## P4/mmm NbRu(101) on Pnma Sb2S3(100)
ML-r2SCAN+rVV10 with HSE06 band edges results
remark: this method failed a lab check
Schottky barrier height for electrons: 0.78 eV

## rhombohedral ordered Ga0.25Al0.75BO3 in #155, at 300 kelvin
ML-r2SCAN results
lattice contribution to thermal conductivity in the isotopically pure limit: 14.4 W/m·K

## orthorhombic scandium(III) selenide (Sc2Se3) in #70, sulfur incorporated on the selenium sublattice
ML-HSE06 results
remark: further charges may be stable
acceptor level (0/-) above E_v: 1.95 eV

## tetragonal ordered Mg0.25Hg0.75 in #139
ML-r2SCAN results
predicted E_g: 0.00 eV